Using Sr4Zr2PtO10? Its ML-estimated Hill shear modulus is 67 gigapascals.
Summary
Mg2Zn3S5
ML-estimated shear modulus: 29 GPa